Estimates for ideal, clean interfaces

{"formula": "LaRh (111) with a TiN (100) overlayer", "xc": "ML-r²SCAN+rVV10", "separation work [J/m²]": 1.53}
{"formula": "I4/mcm Ta2B(101) on Pm-3m NbIr3(110)", "xc": "ML-r²SCAN+rVV10", "separation work [J/m²]": 7.27}
{"formula": "ScB₁₂ (100) with an YPt₂ (110) overlayer", "xc": "ML-r²SCAN+rVV10", "separation work [J/m²]": 3.02}
{"formula": "TeO₂ (110) with an Ag₃PS₄ (010) overlayer", "xc": "ML-r²SCAN+rVV10", "separation work [J/m²]": 0.43}
{"formula": "Mg (0001)/monazite-type LaPO₄ (001)", "xc": "ML-r²SCAN+rVV10", "remark": "this method failed a lab check: a work of adhesion's change between two substrates", "ideal work of separation (W_sep) [J/m²]": 0.65}
{"formula": "Fd-3m LuIr2(110) on Fm-3m YH2(110)", "xc": "ML-r²SCAN+rVV10", "separation work [J/m²]": 3.25}
{"formula": "P-3m1 TiTe2(0001) on P-3m1 Er2O2Se(0001)", "xc": "ML-r²SCAN+rVV10", "remark": "this method failed a lab check: work of separation", "separation work [J/m²]": 0.47}
{"formula": "Ni (111) with a monoclinic MoO₂ (100) overlayer", "xc": "ML-r²SCAN+rVV10", "separation work [J/m²]": 2}
{"formula": "Ibam SiS2(100) on I41/amd ScPO4(110)", "xc": "ML-r²SCAN+rVV10", "separation work [J/m²]": 0.21}
{"formula": "Pm-3m TiRu(100) on P3121 Te(10-10)", "xc": "ML-r²SCAN+rVV10", "remark": "this method failed a lab check: work of separation", "separation work [J/m²]": 3.15}
{"formula": "MoGe₂ (001) with a NbGe₂ (101̄0) overlayer", "xc": "ML-r²SCAN+rVV10", "separation work [J/m²]": 3.07}
{"formula": "Pt₂Ge (101̄0) with a Ta₂Te₃ (201̄) overlayer", "xc": "ML-r²SCAN+rVV10", "separation work [J/m²]": 1.14}
{"formula": "BaBr₂ (101) with a MnGa (001) overlayer", "xc": "ML-r²SCAN+rVV10", "remark": "this method failed a lab check: work of separation", "separation work [J/m²]": 0.5}
{"formula": "MoO₃ (100) with a MoSi₂ (110) overlayer", "xc": "ML-r²SCAN+rVV10", "remark": "this method failed a lab check: work of separation", "separation work [J/m²]": 1.54}
{"formula": "Pt₂Ge (101̄0) with a TaN (101̄0) (P6̄2m) overlayer", "xc": "ML-r²SCAN+rVV10", "separation work [J/m²]": 3.64}
{"formula": "CuTe (001) with a VB₂ (101̄2) overlayer", "xc": "ML-r²SCAN+rVV10", "separation work [J/m²]": 1.46}
{"formula": "Ca₄As₂O (101) with a KErS₂ (0001) overlayer", "xc": "ML-r²SCAN+rVV10", "separation work [J/m²]": 0.8}
{"formula": "Tl (0001)/wolframite-type InTaO₄ (1̄11)", "xc": "ML-r²SCAN+rVV10", "remark": "this method failed a lab check: a work of adhesion's change between two substrates", "ideal work of separation (W_sep) [J/m²]": 0.59}
{"formula": "CuInSe₂ (110) with a Pd₃Sn (100) overlayer", "xc": "ML-r²SCAN+rVV10", "remark": "this method failed a lab check: work of separation", "separation work [J/m²]": 1.81}
{"formula": "Ti₃SiC₂ (0001) with a VB (010) overlayer", "xc": "ML-r²SCAN+rVV10", "separation work [J/m²]": 5.28}
{"formula": "GaGeTe (0001) with a trigonal La₂O₃ (0001) overlayer", "xc": "ML-r²SCAN+rVV10", "separation work [J/m²]": 0.41}
{"formula": "Pm-3m FeNi3(100) on Fm-3m SrTe(100)", "xc": "ML-r²SCAN+rVV10", "remark": "this method failed a lab check: work of separation", "separation work [J/m²]": 1.27}
{"formula": "BaZnF₄ (010) with a Li (100) overlayer", "xc": "ML-r²SCAN+rVV10", "remark": "this method failed a lab check: work of separation", "separation work [J/m²]": 0.66}
{"formula": "ScSe (100) with a Cu (111) overlayer", "xc": "ML-r²SCAN+rVV10", "separation work [J/m²]": 1.53}